Estimates, from a fitted model

# ML-estimated electrical resistivity [μΩ-cm]; ML-estimated enthalpy of formation [eV/atom]
Co2Ge23LiSn3: 61 -0.02
ScPdGeCo: 100 -0.75
Ca3In5: 37.6 -0.49
CePt3Sb: 104 -0.96
Re0.5Mo0.5: 24.2 0.01
Fe2SnIr2: 88 -0.15
SrGe4: 95 -0.30
YbPdGe3: 46.5 -0.59
YSmC: 104 -0.46
ZrMn2Ge2: 166 -0.51
VSb3: 113 -0.13
Sc2Si2N: 45.3 -1.17
La3Ga2: 256 -0.56
LaSi3V [Pbcm]: 130 -0.64
Ti2Te2As: 153 -0.89
PrNi4As12: 138 -0.38
Zr4Mo2S: 151 -0.62
TeCo: 63 -0.20
TbNb3In2Ni16: 53 -0.28
NdLa5: 80 -0.04
Ca2Al3Rh: 41.8 -0.59
La11Pd3C18: 165 -0.44
Rb24Si136: 94 -0.08
SrCr2Ga2: 97 -0.21
Gd4P3: 204 -1.53
Ti2Te5VPd2: 300 -0.64
CaCu2As1.5P0.5: 58 -0.61
Gd(MnAl2)4: 68 -0.34
SmEuMg6Zr: 51 -0.12
ScPd2Si [Fm-3m]: 80 -0.97
NbNiGe: 115 -0.52
LuNi2Al2C: 45.9 -0.60